Rough figures, taken from calculations and perturbed at random.

Applied to the Sr-vacancy pair (Sr_{Hf}–Vac_{O}) in ordered Hf0.5Zr0.5O2 (No. 7, an ordered alloy), approximate r2SCAN meta-GGA gives the association energy for Sr_{Hf}^{-2} + Vac_{O}^{0} ⇌ (Sr_{Hf}–Vac_{O})^{-2} (isolated defects minus complex) as 0.2 eV.
When Y on Al's site next to Zn on Al's site in alpha-Al2O3 (R-3c) is treated with approximate r2SCAN meta-GGA, the association energy for Y_{Al}^{+1} + Zn_{Al}^{+1} ⇌ (Y_{Al}–Zn_{Al})^{+2} (isolated defects minus complex) is -0.15 eV.
In the case of the Mg-P pair (Mg_{Ga}–P_{N}) in wurtzite GaN (No. 186) (remark: Mg_Ga–P_N can rearrange into a lower defect), the association energy for Fermi energy at mid-gap (isolated defects minus complex) from approximate HSE06 hybrid DFT is -0.16 eV.
Within the approximate PBE0 approximation, the association energy for Ga_{Si}^{+1} + Ge_{Si}^{0} ⇌ (Ga_{Si}–Ge_{Si})^{+1} (isolated defects minus complex) for the Ga-Ge pair (Ga_{Si}–Ge_{Si}) in α-quartz SiO2 takes the value about 0.40 eV.
Result for C on Si's site next to S on O's site in alpha-quartz SiO2 (P3221) (remark: C_Si–S_O(-2) can rearrange into a lower defect; some electrons of C_Si–S_O(-2) may be the host's own; C_Si–S_O can rearrange into a lower defect; the host may rearrange around C_Si–S_O(-2); some electrons of C_Si(-2) may be the host's own; the host may rearrange around C_Si(-2)), approximate PBE0 level, association energy for C_{Si}^{-2} + S_{O}^{0} ⇌ (C_{Si}–S_{O})^{-2} (isolated defects minus complex): 1.3 eV.
Checked the approximate PBE0 association energy for C_{O}^{-2} + H_{i}^{+1} ⇌ (C_{O}–H_{i})^{-1} (isolated defects minus complex) for the C-H pair (C_{O}–H_{i}) in ferroelectric orthorhombic HfO2 and got 1.93 eV.
Applied to Sc on Hf's site next to a vacancy of O in monoclinic HfO2 (P21/c), approximate HSE06 hybrid DFT gives the association energy for Sc_{Hf}^{-1} + Vac_{O}^{0} ⇌ (Sc_{Hf}–Vac_{O})^{-1} (isolated defects minus complex) as about -0.14 eV.
If approximate r2SCAN meta-GGA is used for the Ge-Si pair (Ge_{Al}–Si_{Al}) in alpha-Al2O3 (No. 167), the resulting association energy for Ge_{Al}^{-1} + Si_{Al}^{-1} ⇌ (Ge_{Al}–Si_{Al})^{-2} (isolated defects minus complex) is about 1.4 eV.
Applied to the Ca-Y pair (Ca_{Al}–Y_{Al}) in α-Al2O3 (No. 167), approximate PBE0 gives the association energy for Ca_{Al}^{0} + Y_{Al}^{0} ⇌ (Ca_{Al}–Y_{Al})^{0} (isolated defects minus complex) as about -0.15 eV.
For the B-vacancy pair (B_{Ga}–Vac_{Ga}) in hexagonal GaN (remark: B_Ga–v_Ga can rearrange into a lower defect), the association energy for B_{Ga}^{0} + Vac_{Ga}^{-1} ⇌ (B_{Ga}–Vac_{Ga})^{-1} (isolated defects minus complex) expected from approximate r2SCAN meta-GGA is 0.27 eV.
When the S-C pair (S_{C}–C_{i}) in 4H-SiC (No. 186) (remark: S_C–C_i(+2) is lower with its parts further apart) is treated with approximate HSE06 hybrid DFT, the association energy for S_{C}^{+2} + C_{i}^{0} ⇌ (S_{C}–C_{i})^{+2} (isolated defects minus complex) is about -0.8 eV.
Approximate HSE06 hybrid DFT | the B-vacancy pair (B_{Si}–Vac_{Si}) in 3C-SiC (remark: B_Si–v_Si(0) can rearrange into a lower defect; B_Si–v_Si can rearrange into a lower defect; v_Si can rearrange into a lower defect) | association energy for Fermi energy at mid-gap (isolated defects minus complex) | about 0.2 eV
Question: For the Ti-vacancy pair (Ti_{Si}–Vac_{N}) in beta-Si3N4 (No. 176), what is the association energy for Ti_{Si}^{0} + Vac_{N}^{-1} ⇌ (Ti_{Si}–Vac_{N})^{-1} (isolated defects minus complex) in approximate HSE06 hybrid DFT? Answer: 2.35 eV.
The approximate PBE0 functional places the association energy for Zr_{Si}^{0} + Vac_{O}^{0} ⇌ (Zr_{Si}–Vac_{O})^{0} (isolated defects minus complex) for the Zr-vacancy pair (Zr_{Si}–Vac_{O}) in quartz (SiO2) (No. 154) at 0.1 eV.
